Machine-learning estimates for possibly hypothetical materials (not simulated directly).

compound; symmetry; theory; electron mass (along c) [m_e]
As2 Ba1 Ca1; P6̄2m, no. 189; ML-r2SCAN+rVV10; 0.094
Ba1 F6 K1 V1; P3m1, no. 156; ML-r2SCAN+U; 22.2
Ag2 O6 Sb1 Ta1; P2₁, no. 4; ML-r2SCAN+rVV10; 0.43
Cu1 Ge2 Sb7 Sr6; P2₁/c, no. 14; ML-DFT (r2SCAN); 0.53
F6 La1 Na1 Sr1; P3, no. 143; ML-DFT (r2SCAN); 18.1
Ca2MgO3; P63/mmc; ML-DFT (r2SCAN); 0.73
C₆H₅NO₂S₃; P2₁/c, no. 14; ML-r2SCAN+rVV10; 4.9
Cl16 Hg4 Na6 Zn1; C2/m, no. 12; ML-r2SCAN+rVV10; 0.53